Estimates, from a fitted model

# ML-estimated formation energy [eV/atom]; ML-estimated Debye temperature [kelvins]; ML-estimated atomic volume [Å³]
EuFeO₂, -2.4, 364, 13.57
NaO₂ClF₂, -1.0, 257, 14.66
Cu₂ZnO₃, -1.1, 367, 10.36
La2O, -2.1, 241, 24.2
LiCo, 0.05, 352, 13.02
TiSiNi₂, -0.66, 373, 12.09
Eu2Ge2O7, -2.7, 386, 13.47
Ga₃Ag₃As₄, -0.16, 227, 20.7
Sr(HO)2, -2.0, 337, 11.96
Fe₂.₂₀₅₂Co₀.₁₉₁₈Cu₀.₅₈₈O₄, -1.6, 497, 10.47
GaBr, -0.72, 168, 28.2
MnPdSi, -0.51, 343, 14.27
ordered Al₀.₂₅In₀.₇₅, -0.01, 146, 23.8
K₂SnHg₂I₄Cl₆, -1.1, 114, 34.3
SbSF, -1.2, 211, 20.9
Co₂O₃, -1.3, 619, 8.95
K₅Al₃F₁₄, -3.6, 352, 14.74
Nd3O4, -3.7, 348, 15.72
FeSb, -0.08, 315, 17.70
InCl3, -1.4, 166, 26.5
Rh₁₇Sn₄, -0.20, 328, 14.85
CrBa₂O₅, -2.7, 288, 17.00
TlBrF₂, -1.4, 135, 21.6
TiN₀.₉₁₁₄O₀.₀₁₈₆, -1.8, 847, 9.66
NdFeSe3, -1.3, 233, 22.1
ordered Cs₁.₅Li₀.₅MoO₄, -2.3, 205, 20.5
Si₃Sn₆F₁₉, -2.7, 172, 17.14
K₂MoI₆ (space group C2/m, monoclinic), -0.9, 109, 38.6
FeO₃Rh, -1.3, 498, 10.18
LaAl₀.₆Ni₄.₄ (space group P6/mmm, hexagonal), -0.36, 368, 14.71
Ni₄PbAu, -0.01, 245, 13.75
ErS₀.₄Se₀.₆Br, -2.2, 176, 28.8